Rough figures, taken from calculations and perturbed at random

Task: estimate the approximate HSE result for Si on Hf's site next to interstitial O in HfO2 (space group Pca21).
Answer: association energy for Si<sub>Hf</sub><sup>+1</sup> + O<sub>i</sub><sup>0</sup> ⇌ (Si<sub>Hf</sub>-O<sub>i</sub>)<sup>+1</sup> (energy cost of separating the pair) 1.33 eV